Compound	Space group	Functional	m*_DOS (electrons) [m_e]
C₂B₂O₅	P1̄	ML-r2SCAN+U	6.1